Estimates from a network trained on simulations for materials that may not exist:

When the interface between LaOs2 and SiGe(110) is calculated with ML-r²SCAN with HSE06 band edges (remark: this method failed a lab check), the n-type Schottky barrier height is 0.65 eV.
We ran ML-r²SCAN with HSE06 band edges on the interface between MoP and ZnO(000-1) (remark: this method failed a lab check) and found that its n-type Schottky barrier height is -0.24 eV.